# Predictions of a model fitted to DFT for known or invented materials (not first-principles results)

At the ML-r²SCAN level, Ta3Rh5 [Amm2] shows a Poisson's ratio ν of 0.345.